Learned estimates of DFT results for known or invented materials (not calculations):

ML-HSE06+SOC run on AlGaAs (12.5% Al)/In0.3125Al0.4375Ga0.25As0.625P0.375 interface, (001) orientation, at the in-plane lattice constant of InP (remark: this method failed a lab check) finished: VBM of Al0.125Ga0.875As relative to In0.3125Al0.4375Ga0.25As0.625P0.375 = 0.35 eV